Surrogate-model predictions (not simulated directly):

[ML-r2SCAN with HSE06's shift] amorphous Fe75P16Sr9 oxide (remark: a learned potential made the glass; this method failed a lab check): predicted Tauc gap = 4.07 eV